These calculated values have been blurred a little, so none is exact

At the approximate HSE06 level, a vacancy on the O site beside Ga substituting for Al in α-Al2O3 shows a charge-neutral pair binding energy of 1.47 eV.
At the approximate HSE06 level, substitutional N on the O site immediately neighbouring an empty O lattice site in rhombohedral LaAlO3 (remark: N_O–v_O(+6) may not be converged) shows a fixed-charge binding energy for N_O(+4) + v_O(+2) → N_O–v_O(+6) of -0.92 eV.